Machine-learning estimates for real and hypothetical materials (not simulated directly).

## RbBa$_3$Ti$_2$NbS$_{12}$ (P$\bar{1}$), temperature: 300
ML-r²SCAN+rVV10 results
Tr(κ$_L$)/3 of the isotopically pure material at 300 K (BTE, r2SCAN functional): 0.68 W m-1 K-1

## hexagonal Nb$_4$AlC$_3$(0001)/rhombohedral KSmS$_2$(0001)
ML-r²SCAN+rVV10 results
remark: this method failed a lab check
ideal work of separation (W$_{sep}$): 0.30 J/m²